Estimates, from a fitted model

compound | ML-estimated volume per atom [Å³]
Tl₂SeCl₆ (Fm3̄m) 27.0
Sc₂MnO₄ 12.14
NdP₃As₂O₁₄ 12.78
Bi2Ti2Se2O5 15.90
BaMn2F6 15.11
Ni2As2H4O9 9.87
PrAsSe 24.2
Cs₂NH 28.7